Approximate values from a learned model for possibly hypothetical materials:

compound; symmetry; method; κL,min [W m⁻¹ K⁻¹]
CaFe2O4-type BaLa2O4; -; ML-r²SCAN; 0.801
BaCs2GeSeS3; P1; ML-r2SCAN+rVV10; 0.316